Learned estimates of DFT results for possibly hypothetical materials:

* non-crystalline Hf₂₆.₇Si₄.₄P₂.₇O₆₀.₉N₅.₃: ML-r2SCAN+rVV10 (remark: a learned potential made the glass) Young's modulus 131 GPa
* Nb(110) contact to ML SnO: ML-r2SCAN+rVV10 with HSE06 band edges (remark: this method failed a lab check) electron barrier 1.61 eV
* Al₂GaPPd₈Pt₆ [R3̄m, #166]: ML-r²SCAN bulk modulus 202 GPa
* Sr₂CuHfSe₅ (strontium copper hafnium selenide) [Cmc2₁, #36]: ML-r2SCAN+rVV10 shear modulus 22.9 GPa
* Ti [Im-3m], dilute Al solute: ML-r²SCAN heat of solution from its element -1.02 eV
* amorphous As32Si12Ge19Ba37: ML-r2SCAN+rVV10 (remark: a learned potential made the glass) density 4.92 g/cm³
* Li₄P₂S₆ [P3̄m1, #164], Cl on the S site (Cl_S): ML-r2SCAN with HSE06 band edges (remark: further charges may be stable) transition level above valence band (+1/0) 1.82 eV
* amorphous B55Al45 oxynitride with 32% N: ML-r2SCAN+rVV10 (remark: a learned potential made the glass) formation energy -2.22 eV/atom
* CaCoGe₂O₆(0001) slab [R3̄, #148], from the bulk band edges: ML-HSE06 ionization energy 4.83 eV
* TaPt₂ on top of β-Ga₂O₃(010): ML-r2SCAN with HSE06 band edges (remark: this method failed a lab check) electron barrier 0.45 eV
* a-Tm₀.₆P₀.₄O₁.₉/GaN gate stack: ML-r2SCAN with hybrid band edges (remark: a learned potential made the glass; this method failed a lab check; 4f levels left out) electron barrier 3.16 eV
* Cd₃BeS₄ (cadmium beryllium sulfide) [P4̄3m, #215], Ag on the Cd site (Ag_Cd): ML-HSE06 (remark: further charges may be stable) transition level above valence band (+1/0) 0.17 eV
* K0.5Na0.5Ta0.25Nb0.75O3/LaSc0.75Y0.25O3 on SrTiO3(001): an ML model of a dielectric-dependent hybrid with spin–orbit coupling (remark: this method failed a lab check) hole barrier from the first layer into the second -0.13 eV
* SrAgP(101̄0) with a ZnSiAs₂(110) overlayer: ML-r2SCAN+rVV10 (remark: this method failed a lab check) work of separation 0.72 J/m²
* In₃RhSiTi₂ [R3̄m, #166]: ML-r²SCAN plasma frequency 2.72 eV
* FOPd [P2/m, #10]: ML-r2SCAN+U shear modulus 40.6 GPa